Al2Ga2Se3S3 (C2/m), (001) surface by ML-r²SCAN+rVV10 => ionization potential 6.17 eV
KRb3Ag4Te4(001) slab (Pmma) by ML-r²SCAN+rVV10 => ionization potential 2.59 eV
Y2CuAuO4(0001) slab (P-6m2) by ML-r2SCAN => ionization potential 4.86 eV
BaSb2Se4(11-3) slab (P21/c) by ML-r2SCAN => ionization potential 4.89 eV
K4Sr2MgHg3Sb2As10(21-30) slab (P63/mmc) by ML-r2SCAN => ionization potential 3.66 eV
MgIrF6(01-12) slab (R-3) by ML-r2SCAN => ionization potential 7.61 eV
La3NdHf4O14(10-11) slab (R-3m) by ML-r²SCAN+rVV10 (remark: 4f levels left out) => ionization potential 5.74 eV
Ag2SrPb2UO9(11-23) slab (P-3c1) by ML-r2SCAN => ionization potential 5.76 eV
K4Rb4SiGeO8(012) slab (P1) by ML-r2SCAN => ionization potential 2.60 eV
ScTa3N6(10-3) slab (P21/m) by ML-r2SCAN => ionization potential 5.70 eV
Fr2PdP2(010) slab (Cmcm) by ML-r²SCAN+rVV10 => ionization potential 1.69 eV
RaCaTi2O6(100) slab (Amm2) by ML-r2SCAN => ionization potential 4.42 eV